Values estimated by a neural network for known or invented materials (not first-principles results).

When TaZn2 (I4/mmm) is calculated with ML-DFT (r2SCAN), the universal elastic anisotropy (AU) is 1.50. When Sr7HfZn3Si2O16 (I4) is calculated with ML-DFT (r2SCAN), the universal elastic anisotropy (AU) is 0.261. When Hf4OC3 (P63/mmc) is calculated with ML-DFT (r2SCAN), the universal elastic anisotropy (AU) is 0.033. We ran ML-DFT (r2SCAN) on CoHf5 (Cmmm) and found that its universal elastic anisotropy (AU) is 0.32.